In56Se18Ta15S11 glass by ML-r²SCAN+rVV10 (remark: a learned potential made the glass) => Young's modulus 46.8 GPa
interface between Mg2Er and BeTe(110) by ML-r2SCAN meta-GGA => γ_int -0.71 J/m^2
amorphous Ta81Zr19 oxide by ML-r2SCAN meta-GGA (remark: a learned potential made the glass) => static relative permittivity 19.7
phosphorene monolayer on a Pt3Sn(111) electrode by ML-r²SCAN+rVV10 => unrelaxed interfacial cleavage energy 2.09 J/m^2
C8H5CuN7O2 (space group P-1), (10-1) surface by ML-r²SCAN+U => IP 6.61 eV
Rb2Ge2Se3 (space group C2/m) by ML-r²SCAN+rVV10 => enthalpy of formation -0.78 eV per atom
BeO(10-10) (P63mc)/AlSb(111)B (F-43m) heterojunction by ML-r²SCAN+rVV10 with HSE06 band edges => valence band step from AlSb to BeO -4.60 eV
BeLi2TeS4 (space group I-4) by ML-r²SCANh => ion-clamped dielectric constant 5.73
MgCN2 (magnesium cyanamide) (space group I-42d), V(Mg) migration, ion charge: 2, path: the easiest by ML-HSE06 on a learned potential's paths => E_mig 0.74 eV
Al0.625Ga0.375As/InP on GaAs(001) by ML-HSE06 + spin-orbit coupling (remark: this method failed a lab check) => valence band step from InP to Al0.625Ga0.375As -0.04 eV
P (space group Cmce), O on P's site, in the growth that favours it most by ML-r²SCAN+rVV10 with HSE06 band edges (remark: further charges may be stable) => formation energy with the Fermi level at midgap 2.06 eV
AlCoRbCl6 (space group P312) by ML-r²SCAN+U+rVV10 => effective mass of a hole (m*h) 9.1 m_e
PbSr3Te4 (010) surface (space group Cc) by ML-r2SCAN meta-GGA => IP 4.81 eV
Sn3Pd2RhY2La (131) surface (space group Amm2) by ML-RPBE => RPBE ΔE_ads(*N) -0.24 eV
WTaN (space group P4/nmm), V(N) migration, path: the easiest by ML-r²SCAN on a learned potential's paths => E_mig 3.14 eV
SnSr3Si (space group Pm-3m) by ML-r2SCAN meta-GGA => B0 32.2 GPa
amorphous Y0.5Ga0.5O1.09N0.27/4H-SiC by ML-r²SCAN with hybrid band edges (remark: a learned potential made the glass; this method failed a lab check) => conduction band step from 4H-SiC to Y0.5Ga0.5O1.09N0.27 -0.39 eV
Ga2Ni3Fe3 (space group Pmmm) by ML-r2SCAN meta-GGA => plasma energy 4.30 eV
β-Al1.25Ga0.75O3/β-In0.25Ga1.75O3 on β-AlGaO3(010) by an ML model of a dielectric-dependent hybrid + spin-orbit coupling (remark: this method failed a lab check) => conduction band step from β-Al1.25Ga0.75O3 to β-In0.25Ga1.75O3 -1.66 eV
Se47Ge30As15Si8 glass by ML-r²SCAN+D3 (remark: a learned potential made the glass) => formation energy E_f -0.13 eV per atom
Te0.63Hf0.24Sc0.13O0.79N0.76 glass by ML-r²SCAN with HSE06's shift (remark: a learned potential made the glass; this method failed a lab check) => predicted optical band gap (Tauc) 2.69 eV
CdBiO3 (space group P21/c) by ML-r2SCAN meta-GGA => mean κ_lat at 300 K with no phonon–isotope scattering (r2SCAN phonon BTE) 1.60 W m-1 K-1
interface between Y5Si3 and AlGaSb2(001) by ML-r2SCAN meta-GGA => γ_int -0.45 J/m^2
Al0.6Mg0.4O0.65N0.43 glass by an ML model of a learned potential => density 2.90 g cm⁻³
ScPdSb(100) (F-43m)/Ba2SnO4(001) (I4/mmm) heterojunction by ML-r²SCAN+rVV10 with HSE06 band edges => valence band step from Ba2SnO4 to ScPdSb 3.14 eV
Bi5AuBa8 (space group I-4) by ML-r²SCAN+rVV10 => effective mass of a hole (m*h) 1.38 m_e
YGe(001) (Cmcm)/LaYO3(100) (Pnma) by ML-r²SCAN+rVV10 with HSE06 band edges (remark: this method failed a lab check) => Schottky barrier Φn 2.34 eV
Ba9Ca3In2Ni4 (space group P-6m2) by ML-r2SCAN meta-GGA => B0 16.4 GPa
Mn3VTe7Se (space group Pmm2) by ML-r²SCAN+rVV10 => B0 31.8 GPa
P42/mnm RuO2(100) on Pm-3m BaSnO3(110) by ML-r²SCAN+rVV10 with HSE06 band edges (remark: this method failed a lab check) => Schottky barrier Φn 0.07 eV
Mg3Ti4O9 (space group C2) by ML-HSE06 hybrid DFT => predicted band gap 1.76 eV
Ca3SbP (space group R3c), Mn-on-Sb substitution (Mn(Sb)) by ML-HSE06 hybrid DFT (remark: further charges may be stable) => (1+/0) defect level above the top of the valence band 0.49 eV